Machine-learning estimates, not calculations

## orthorhombic CoB(001) deposited on orthorhombic CsCuO(110)
estimated r2SCAN+rVV10 results
remark: this method failed a lab check: work of separation
W_sep: 0.72 J m-2

## AgMg(110) on Mo2C(111) (ζ-Fe2N structure)
estimated r2SCAN+rVV10 results
remark: this method has passed no lab check, and failed one on pairs that react
W_sep: 2.42 J m-2

## orthorhombic Sr₃GeO(010) deposited on triclinic HfZrO₄(001) [baddeleyite (001)]
estimated r2SCAN+rVV10 results
W_sep: 1.64 J m-2

## tetragonal In(001) deposited on trigonal SiTe₂(0001)
estimated r2SCAN+rVV10 results
W_sep: 0.69 J m-2

## hexagonal NbGe₂(0001) deposited on rhombohedral AlF₃(101̄1)
estimated r2SCAN+rVV10 results
remark: this method failed a lab check: work of separation
W_sep: 1.01 J m-2

## cubic Co₂FeSi(100) deposited on cubic AlAs(110)
estimated r2SCAN+rVV10 results
remark: this method failed a lab check: work of separation
W_sep: 2.2 J m-2

## orthorhombic AuSn₄(001) deposited on hexagonal Mg(0001)
estimated r2SCAN+rVV10 results
W_sep: 1.21 J m-2

## monoclinic Nb₂Se(100) deposited on trigonal TiTe₂(0001)
estimated r2SCAN+rVV10 results
W_sep: 0.85 J m-2

## Os(0001)–MoO₂(100) (tugarinovite type) interface
estimated r2SCAN+rVV10 results
remark: this method has passed no lab check, and failed one on pairs that react
W_sep: 2.13 J m-2

## cubic TaIr₃(100) deposited on cubic LaPt₂(111)
estimated r2SCAN+rVV10 results
W_sep: 4.18 J m-2

## cubic NbRh₃(110) deposited on hexagonal CuAlO₂(101̄0)
estimated r2SCAN+rVV10 results
remark: this method failed a lab check: work of separation
W_sep: 1.53 J m-2

## cubic Nb₃Sn(100) deposited on monoclinic Hf₂Te(001)
estimated r2SCAN+rVV10 results
W_sep: 1.89 J m-2